Estimates for ideal, clean interfaces

We ran surrogate r2SCAN+rVV10 on Ag(100) on Ba2ZnBi2(010) (remark: this method failed a lab check: work of separation) and found that its work of separation per unit area is 1.02 J/m².
We ran surrogate r2SCAN+rVV10 on MoN(11-20) on hexagonal GaN(11-20) (remark: this method failed a lab check: work of separation) and found that its work of separation per unit area is 2.6 J/m².
We ran surrogate r2SCAN+rVV10 on Cr3Si(110) on Nb2GaC(10-10) and found that its work of separation per unit area is 4.22 J/m².
When BaMg2Bi2(0001) on SnF4(001) is calculated with surrogate r2SCAN+rVV10, the work of separation per unit area is 0.82 J/m².
When LuIr2(110) on NdZn(110) is calculated with surrogate r2SCAN+rVV10, the work of separation per unit area is 3.7 J/m².
We ran surrogate r2SCAN+rVV10 on Ni(111) on CrBr3(0001) (remark: this method failed a lab check: work of separation) and found that its work of separation per unit area is 0.44 J/m².
We ran surrogate r2SCAN+rVV10 on LaGa2(0001) on NdB6(111) and found that its work of separation per unit area is 1.91 J/m².
We ran surrogate r2SCAN+rVV10 on Ir4Si5(100) on fcc Co(111) and found that its work of separation per unit area is 3.24 J/m².
We ran surrogate r2SCAN+rVV10 on I4/mcm Ni2B(110) on R32 Ni3Se2(10-11) and found that its work of separation per unit area is 2.42 J/m².
We ran surrogate r2SCAN+rVV10 on Ti(0001) on SmRh(100) and found that its work of separation per unit area is 4.93 J/m².
When InSe(0001) (P-6m2) on Sb2TeSe2(0001) is calculated with surrogate r2SCAN+rVV10, the work of separation per unit area is 0.28 J/m².
When Ga(001) on NbGa3(001) is calculated with surrogate r2SCAN+rVV10, the work of separation per unit area is 2.33 J/m².
When CaF2(110) on Cu2GeS3(010) is calculated with surrogate r2SCAN+rVV10, the work of separation per unit area is 0.77 J/m².
We ran surrogate r2SCAN+rVV10 on Ta5B6(010) on Hf3AlN(001) and found that its work of separation per unit area is 4.5 J/m².
We ran surrogate r2SCAN+rVV10 on YPd3(111) on GeSb2Te4(0001) (remark: this method failed a lab check: work of separation) and found that its work of separation per unit area is 1.39 J/m².
We ran surrogate r2SCAN+rVV10 on R-3m RbTbSe2(0001) on Pnna GeAsSe(001) and found that its work of separation per unit area is 0.26 J/m².
When Fm-3m Al(110) on Pnma NiSi(001) is calculated with surrogate r2SCAN+rVV10, the work of separation per unit area is 2.44 J/m².
We ran surrogate r2SCAN+rVV10 on YbSi2(11-20) on AlO2H(100) (remark: this method failed a lab check: work of separation) and found that its work of separation per unit area is 0.74 J/m².
When V3B2(100) on NiB(110) is calculated with surrogate r2SCAN+rVV10, the work of separation per unit area is 5.99 J/m².
When K(110) deposited on CaO(001) (rock salt type) is calculated with surrogate r2SCAN+rVV10 (remark: this method failed a lab check: a work of adhesion's change between two substrates), the interface separation energy is 0.26 J/m².
When TiSe2(0001) on PdS(101) is calculated with surrogate r2SCAN+rVV10 (remark: this method failed a lab check: work of separation), the work of separation per unit area is 0.43 J/m².
When IrO2(110) on NdTe(100) is calculated with surrogate r2SCAN+rVV10, the work of separation per unit area is 3.01 J/m².
We ran surrogate r2SCAN+rVV10 on Au(111) on cubic GeTe(100) (remark: this method failed a lab check: work of separation) and found that its work of separation per unit area is 1.19 J/m².
We ran surrogate r2SCAN+rVV10 on W5Si3(100) on BaMg2Bi2(10-11) (remark: this method failed a lab check: work of separation) and found that its work of separation per unit area is 1.42 J/m².
When DyH2(110) on Cu3Al(100) is calculated with surrogate r2SCAN+rVV10, the work of separation per unit area is 1.85 J/m².
We ran surrogate r2SCAN+rVV10 on CdTe(111)B on hexagonal MoS2(0001) and found that its work of separation per unit area is 0.26 J/m².
When TlF3(101) on Ta2O5(110) is calculated with surrogate r2SCAN+rVV10, the work of separation per unit area is 1.11 J/m².
When rhombohedral Ga2O3(0001) on Sb2Te3(0001) is calculated with surrogate r2SCAN+rVV10, the work of separation per unit area is 0.39 J/m².
When trigonal La2O3(0001) on RbHoO2(10-11) is calculated with surrogate r2SCAN+rVV10, the work of separation per unit area is 0.72 J/m².
When CsCl(110) on MgSiAs2(101) is calculated with surrogate r2SCAN+rVV10, the work of separation per unit area is 0.55 J/m².
We ran surrogate r2SCAN+rVV10 on LaZn(110) on NiSi2(111) and found that its work of separation per unit area is 2.61 J/m².
We ran surrogate r2SCAN+rVV10 on Pt(111) on InF3(01-12) (remark: this method failed a lab check: work of separation) and found that its work of separation per unit area is 0.74 J/m².